Values estimated by a neural network for real and hypothetical materials.

| compound | symmetry | functional | interband contribution to ε2 at 1 eV |
|---|---|---|---|
| La2Pd4Pt2Ga | I4/mmm | ML-DFT (r2SCAN) | 29.7 |
| Ni5Cu2Sb | I4/mmm | ML-r²SCAN+rVV10 | 52.8 |